Within ML-DFT (r2SCAN), Sr2SnTe3 (P-3m1, #164) is found to have a bulk modulus B0 of 37.0 GPa.
Ra3Hf2ScCrO12 (P4mm, #99) was studied in ML-DFT (r2SCAN), where its bulk modulus B0 equals 147 GPa.